Estimates only: a machine-learned model predicted what each named method would give, and no value below is a calculation or measurement. Some random noise has been added.

Density functional theory with ML-r²SCAN puts the segregation energy per dopant atom for Sb on the Si sublattice at the boundary between Si(110) and a film of YB$_{12}$ (relaxed from COD 2310102) (remark: an idealized interface) at -0.6 eV.
Based on ML-HSE, the Eb (neutral pair from neutral constituents, isolated defects minus complex) for the B_i–Te_O center in beta-gallium oxide is estimated at -1.86 eV.
The ML-HSE functional places the binding energy (positive means attraction) for neutral pair from neutral constituents for the Ni$_{i}$–Ta$_{i}$ complex in 3C-silicon carbide at 1.9 eV.
The ML-HSE number for the vacancy-dopant cluster binding energy (amount by which the neutral cluster lies below all its isolated neutral parts) of a complex of one vacancy and one Sb and two Ga on adjoining lattice sites in Ge is about 2.5 eV.
Using ML-r2SCAN+rVV10, we find that the relaxed separation work for a film of Ag(111) on Pd$_{2}$Si(10$\bar{1}$1) (Fe2P structure) with an amount of B equivalent to 0.58 ML at the interface (remark: this method has passed no lab check, and failed one on pairs that react) is 1.8 J m⁻².
The ML-r²SCAN prediction for the relaxed adhesion energy (work per area to split the interface, minimized over which surface keeps the impurity) of the Cr(110)/Y$_{2}$O$_{3}$(110) (bixbyite structure) interface with 1/4 ML of S (remark: not checked against measurements) is 0.5 J m⁻².
For the Sb_O–V_Zn center in wurtzite zinc monoxide (P6₃mc, #186), we find the ML-HSE binding energy of the complex (energy cost of separating the pair) for neutral defects to be about 4.0 eV.
The ML-HSE data give the interstitial binding energy (relative to the existing neutral cluster and a distant neutral interstitial, positive if bound) for diamond cubic Si (Fd-3m) containing interstitial H attached to the dopant-decorated vacancy BV as 2.6 eV.
